Estimates, from a fitted model

Columns: ML-estimated Debye temperature [K]; ML-estimated enthalpy of formation [eV/at.]; ML-estimated point of fusion [K]; ML-estimated mean atomic volume [Å^3]
intermetallic Nb1.44Ru0.56: 395 -0.23 2152 16.6
Ga2Pt3: 256 -0.59 1367 14.9
intermetallic Ho0.96Yb0.04: 183 -0.06 1614 32
Li3VNi2O6: 580 -2.1 1466 9.3
calcium strontium iridium phosphide Ca0.07Sr0.93Ir3P (I41md, #109): 233 -0.57 1915 17.0
intermetallic TiGa2Ir3: 313 -0.68 1827 14.2
Nb0.8Co0.5SbRh0.5: 325 -0.46 1524 18.6
calcium tantalum iron silicide CaTaFeSi2: 386 -0.51 1698 17.1
F: 157 -0.22 78.0 15.2
Pbcm La0.04Y0.96Cu0.4O2: 453 -3.1 2017 12.9
Sr2Al2FeSi3O13H: 555 -3.0 1563 11.6
europium zinc dysprosium oxide EuZnDy5O10: 383 -3.6 2275 14.1
Ir8Ag5: 301 0.23 1733 15.1
erbium cobalt germanide ErCo6Ge6: 460 -0.36 1444 13.6
intermetallic Fe0.16Ni0.84: 452 -0.08 1611 11.1
Fe3Sc4GeS11: 348 -1.4 1483 19.7